Surrogate-model predictions for materials that may not exist (not calculations).

With ML-r2SCAN, we obtain for Pb6GaTe3S2 (C2/m) a mean interband ε2 from 800 to 2500 nm of 13.4.

With ML-r2SCAN, we obtain for Mn8Al18NiGe6Ir4 (No. 121) a mean interband ε2 from 800 to 2500 nm of 30.4.

Calculations on Sc2IrAs (No. 11) with ML-r2SCAN yield a mean interband ε2 from 800 to 2500 nm of 26.9.

Calculations on CaYPdZn (No. 38) with ML-r2SCAN yield a mean interband ε2 from 800 to 2500 nm of 44.2.

Calculations on Rh5Al2Te (No. 55) with ML-r2SCAN yield a mean interband ε2 from 800 to 2500 nm of 39.9.

With ML-r2SCAN, we obtain for HfTi2VGa2Ir2 (No. 16) a mean interband ε2 from 800 to 2500 nm of 28.2.

With ML-r2SCAN, we obtain for V2Ag (No. 69) a mean interband ε2 from 800 to 2500 nm of 45.7.

Calculations on YW2Mo8 (No. 12) with ML-r2SCAN yield a mean interband ε2 from 800 to 2500 nm of 53.9.

Calculations on Zr2IrC2 (No. 139) with ML-r2SCAN yield a mean interband ε2 from 800 to 2500 nm of 22.6.

Calculations on Th2Ni2Te (No. 187) with ML-r2SCAN+rVV10 yield a mean interband ε2 from 800 to 2500 nm of 29.9.

Calculations on Ti9Nb2Al4Cu6 (No. 187) with ML-r2SCAN yield a mean interband ε2 from 800 to 2500 nm of 46.5.

With ML-r2SCAN, we obtain for V4Fe2CN (No. 164) a mean interband ε2 from 800 to 2500 nm of 46.3.

Calculations on AsNiTe2 (No. 53) with ML-r2SCAN+rVV10 yield a mean interband ε2 from 800 to 2500 nm of 33.7.

With ML-r2SCAN, we obtain for Sr3Pd3Sn8 (No. 12) a mean interband ε2 from 800 to 2500 nm of 46.7.

Calculations on CaAgIn2 (No. 63) with ML-r2SCAN yield a mean interband ε2 from 800 to 2500 nm of 32.9.

Calculations on Sr3Mn2V3Ni7Ge6 (No. 6) with ML-r2SCAN yield a mean interband ε2 from 800 to 2500 nm of 27.9.

With ML-r2SCAN, we obtain for YSnPt2 (No. 123) a mean interband ε2 from 800 to 2500 nm of 33.5.

With ML-r2SCAN, we obtain for BaRh3In2 (No. 191) a mean interband ε2 from 800 to 2500 nm of 28.6.

With ML-r2SCAN, we obtain for MgMo5 (Cm) a mean interband ε2 from 800 to 2500 nm of 53.8.

With ML-r2SCAN, we obtain for RuCu5Ge2 (No. 55) a mean interband ε2 from 800 to 2500 nm of 42.6.

Calculations on Sr3FeMg4 (Pmmn) with ML-r2SCAN yield a mean interband ε2 from 800 to 2500 nm of 35.3.

Calculations on HfMn4Au (No. 216) with ML-r2SCAN yield a mean interband ε2 from 800 to 2500 nm of 44.6.

Calculations on Ce2NiReO6 (No. 225) with ML-r2SCAN+U yield a mean interband ε2 from 800 to 2500 nm of 2.9.

Calculations on ordered Ba0.5Sr0.5NiSbRh (No. 99) with ML-r2SCAN yield a mean interband ε2 from 800 to 2500 nm of 25.6.

Calculations on Sc4Cu3O4 (No. 189) with ML-r2SCAN yield a mean interband ε2 from 800 to 2500 nm of 11.9.

Calculations on YAg4Ga (No. 216) with ML-r2SCAN yield a mean interband ε2 from 800 to 2500 nm of 56.8.

With ML-r2SCAN, we obtain for Th4Rh7As6 (No. 229) a mean interband ε2 from 800 to 2500 nm of 29.4.

With ML-r2SCAN, we obtain for Ni7Rh (P-6m2) a mean interband ε2 from 800 to 2500 nm of 46.0.

Calculations on Si3TiPd12 (No. 123) with ML-r2SCAN yield a mean interband ε2 from 800 to 2500 nm of 39.5.

With ML-r2SCAN, we obtain for Sr2Pd3Al9 (No. 15) a mean interband ε2 from 800 to 2500 nm of 25.2.

With ML-r2SCAN, we obtain for Ti4Ru3Cu (No. 47) a mean interband ε2 from 800 to 2500 nm of 30.0.

Calculations on CaLaMg5Sc2Rh4 (R-3m) with ML-r2SCAN yield a mean interband ε2 from 800 to 2500 nm of 39.0.